# Output of a DFT surrogate for materials that may not exist

* Ca₂AcBiO₆ (space group R3, No. 146): ML-DFT (r2SCAN) average electron effective mass 0.7 m₀